Values estimated by a neural network for materials that may not exist (not simulated directly)

[ML-r²SCAN] Rh alloyed with Pd (T = 900 K): grain boundary segregation free energy = -0.24 eV
[ML-r²SCAN] Al alloyed with W (T = 400 K): grain boundary segregation free energy = -0.37 eV
[ML-r²SCAN] W alloyed with Cl (T = 700 K): grain boundary segregation free energy = -2.80 eV
[ML-r²SCAN] Cu alloyed with Re (T = 750 K): grain boundary segregation free energy = -0.26 eV